Surrogate-model predictions

cubic Pd₁₆S₇(110)/cubic SrCl₂(110) junction by ML-r2SCAN+rVV10 (remark: this method failed a lab check: work of separation) -> ideal work of separation (W_sep) 0.85 J m-2
cubic SrZrO₃(100)/tetragonal BiOF(001) junction by ML-r2SCAN+rVV10 -> ideal work of separation (W_sep) 0.89 J m-2
fcc Cu(100)/monoclinic Zn₃Mo₂O₉(101) junction by ML-r2SCAN+rVV10 (remark: this method failed a lab check: work of separation) -> ideal work of separation (W_sep) 0.82 J m-2
hexagonal BaAg₅(0001)/orthorhombic Hf₃AlN(001) junction by ML-r2SCAN+rVV10 -> ideal work of separation (W_sep) 2.34 J m-2
Pb(001) on Mo2N(001) (anti-anatase structure) by ML-r2SCAN+rVV10 (remark: this method has passed no lab check, and failed one on pairs that react) -> separation work 1.7 J m-2
rhombohedral Sb(011̄5)/tetragonal Ti₅Te₄(110) junction by ML-r2SCAN+rVV10 -> ideal work of separation (W_sep) 0.47 J m-2
MAX-phase Ti₂GaN(0001)/rhombohedral RbLuSe₂(0001) junction by ML-r2SCAN+rVV10 (remark: this method failed a lab check: work of separation) -> ideal work of separation (W_sep) 0.33 J m-2
C49 ZrSi₂(001)/hexagonal PrBr₃(101̄1) junction by ML-r2SCAN+rVV10 (remark: this method failed a lab check: work of separation) -> ideal work of separation (W_sep) 0.5 J m-2
tetragonal Ta₅Ge₃(110)/rhombohedral Al₂O₃(011̄2) junction by ML-r2SCAN+rVV10 (remark: this method failed a lab check: work of separation) -> ideal work of separation (W_sep) 1.88 J m-2
Pnma BaCu2Se2(001) on P63mc BeO(11-20) by ML-r2SCAN+rVV10 -> ideal work of separation (W_sep) 0.66 J m-2
hexagonal YGa₂(0001)/orthorhombic Ru₂Si(100) junction by ML-r2SCAN+rVV10 -> ideal work of separation (W_sep) 4.25 J m-2
Fm-3m Au(100) on Pa-3 RuSe2(100) by ML-r2SCAN+rVV10 (remark: this method failed a lab check: work of separation) -> ideal work of separation (W_sep) 1.54 J m-2
Re(0001) on Si-ended Ti3SiC2(0001) (312 MAX structure) by ML-r2SCAN+rVV10 (remark: this method has passed no lab check, and failed one on pairs that react) -> separation work 4.56 J m-2
hexagonal BN(0001)/cubic K₂O(110) junction by ML-r2SCAN+rVV10 -> ideal work of separation (W_sep) 0.28 J m-2
tetragonal BaMoO₄(001)/hexagonal PbI₂(0001) junction by ML-r2SCAN+rVV10 -> ideal work of separation (W_sep) 0.24 J m-2
I4/mcm Ta2B(001) on Im-3m Li(100) by ML-r2SCAN+rVV10 -> ideal work of separation (W_sep) 2.1 J m-2